Machine-learning estimates for known or invented materials:

According to ML-r²SCAN, the (10-1) surface of C16H10 [Pc] (from the bulk band edges) has an IP of 4.96 eV.
According to ML-HSE06, the WTeCl (10-1) surface [C2/m, #12] (from the bulk band edges) has an IP of 5.23 eV.
According to ML-HSE06, the K2CdSiTe4 (110) surface [I-42m, #121] (from the bulk band edges) has an IP of 3.62 eV.
At the ML-HSE06 level, the DyCuY2Se8 (001) surface [P-1, #2] (from the bulk band edges) (remark: 4f levels left out) shows an IP of 5.83 eV.
According to ML-HSE06, the (001) surface of K8TiW3O12 [Pnma] (from the bulk band edges) has an IP of 2.39 eV.
According to ML-r²SCAN, the (001) surface of CsRbGa2P7H3O22 [P-1] (from the bulk band edges) has an IP of 7.28 eV.
According to ML-HSE06, the (010) surface of Ge3Sn2O10 [Cmm2] (from the bulk band edges) has an IP of 8.96 eV.
According to ML-r²SCAN+rVV10, the (331) surface of Cs2S [Fm-3m] (from the bulk band edges) has an IP of 3.05 eV.
According to ML-HSE06, the (011) surface of In2Si2O7 [P1] (from the bulk band edges) has an IP of 8.91 eV.
According to ML-HSE06, the Sr8Hf7ThN16 (100) surface [F-43m, #216] (from the bulk band edges) has an IP of 3.11 eV.
At the ML-HSE06 level, the Zn2P4O12·8H2O (010) surface [P-1, #2] (from the bulk band edges) shows an IP of 8.63 eV.
At the ML-r²SCAN level, the Sr2AuO2F (11-20) surface [R-3m, #166] (from the bulk band edges) shows an IP of 3.92 eV.